Surrogate-model predictions

We ran ML-HSE06 on interstitial Mn next to interstitial Si in diamond cubic Si [Fd-3m] (remark: shallow levels aren't counted) and found that its charge-state transition level (-/0) under the CBM is 0.01 eV.

When Ti at the Hf position paired with Fe at the Hf position in polar orthorhombic HfO2 [Pca2_1] is calculated with ML-predicted HSE06 (remark: shallow levels aren't counted), the charge-state transition level (2+/3+) under the CBM is 5.82 eV.

When Zn at the Al position paired with Sn at the Al position in theta-Al2O3 is calculated with ML-estimated HSE06 (remark: shallow levels aren't counted), the charge-state transition level (2-/0) under the CBM is 0.98 eV.